Throughout this document, values are a machine-learned model's estimates of what the named functional would produce, not calculations or measurements. Some random noise has been added.

If you need the relaxed work of separation (cost per unit area of detaching the film, with the impurity on the more favourable face) for the Sn(100)/rock salt-type VC(001) stack with 1 ML of P between the layers (remark: not checked against measurements), ML-r2SCAN gives 0.19 J/m2.
ML-r2SCAN puts the work of separation for the Co(0001)/tetragonal zirconia-type ZrO2(101) interface after the addition of 8.8 atoms of B per square nanometre (remark: not checked against measurements) at about 2.0 J/m2.
Density functional theory with ML-r2SCAN+rVV10 puts the separation energy per unit area (after relaxation, impurity kept on the side that minimizes the energy) for Cr(110) deposited over 10.7 atoms/nm² of F on rock salt-type TaC(110) (remark: this method has passed no lab check, and failed one on pairs that react) at 1.43 J/m².
What does ML-r2SCAN+rVV10 give for the work of separation (relaxed, with the impurity staying on whichever surface gives the lower energy) of K(110)/rhombohedral perovskite-type LaAlO3(11-20) with O impurities at 8.2e14 cm⁻² between film and substrate (remark: this method failed a lab check: a work of adhesion's change between two substrates)? 0.9 J/m2.
If ML-r2SCAN is used for the Pd(111)/RuO2(100) (rutile structure) junction incorporating 0.60 ML of B (remark: not checked against measurements), the resulting relaxed adhesion energy (work per area to split the interface, minimized over which surface keeps the impurity) is 2.7 J/m2.
For reference, the ML-r2SCAN relaxed separation work (lower of the values for leaving the impurity on the film or on the substrate) for the Pb(111)/baddeleyite-type ZrO2(-111) interface with Al at 0.83 monolayer coverage (remark: not checked against measurements) is about 0.8 J/m2.
The entry for the interface between Ta(110) and MoN(10-10) (δ-MoN structure) containing 6.2e14 O atoms per square centimetre (remark: not checked against measurements) records the ML-r2SCAN work of separation as about 1.7 J/m2.
ML-r2SCAN+rVV10 | a layer of Zn(0001) on a substrate of YF3(010) (β-YF3 structure) with Mg at a dose of 7.2e14 cm^-2 sandwiched between them (remark: this method failed a lab check: a work of adhesion's change between two substrates) | relaxed separation work (lower of the values for leaving the impurity on the film or on the substrate) | about 0.8 J/m²
If you need the relaxed work of separation (impurity left on the energetically preferred surface) for an interface holding 0.78 ML of H between Pt(111) and Ga-ended 211 MAX-type Ti2GaC(0001) (remark: this method has passed no lab check, and failed one on pairs that react), ML-r2SCAN+rVV10 gives about 2.2 J/m².
According to ML-r2SCAN+rVV10, the work of separation (relaxed separated slabs minus the joined interface, per unit area, with the impurity on its preferred side) for an overlayer of Mo(110) on Na2O(111) (antifluorite structure) with 1.3e15 N atoms per square centimetre at the buried interface (remark: this method failed a lab check: a work of adhesion's change between two substrates) equals 0.6 J/m².
If you need the relaxed interfacial work of separation for Cu(111) bonded to Sr-ended SrMoO3(001) (cubic perovskite structure) with 1/2 ML of B in between (remark: not checked against measurements), ML-r2SCAN gives 1.6 J/m².
With exchange and correlation described by ML-r2SCAN, the relaxed separation work (lower of the values for leaving the impurity on the film or on the substrate) for Cu(111) on BaO-ended cubic perovskite-type BaZrO3(001) with 0.30 ML of S where the two meet (remark: not checked against measurements) is 0.52 J/m².
Applied to the Al(001)-on-β-gallia-type Ga2O3(010) interface carrying C at 10.2 atoms per nm² (remark: this method failed a lab check: a work of adhesion's change between two substrates), ML-r2SCAN+rVV10 gives the work of separation (relaxed, with the impurity staying on whichever surface gives the lower energy) as about 1.5 J/m².
In the case of the Sn(100)/ZrO2(110) (polar orthorhombic hafnia structure) stack with a sheet density of 5.4e14 C atoms per cm² between the layers (remark: not checked against measurements), the work of adhesion (energy per area to part the interface into relaxed surfaces, leaving the impurity where the energy is lower) from ML-r2SCAN is about 0.2 J/m².
In ML-r2SCAN+rVV10, the relaxed separation work associated with the Pd(111)/OsO2(110) (rutile structure) junction incorporating B impurities at 3.3e14 cm⁻² (remark: this method has passed no lab check, and failed one on pairs that react) is about 2.3 J/m².
We report the ML-r2SCAN+rVV10 impurity-modified work of separation for the Zn(0001)/CrB-type TaB(111) junction incorporating H at a dose of 4.9e14 cm^-2 (remark: this method has passed no lab check, and failed one on pairs that react) as 1.85 J/m2.
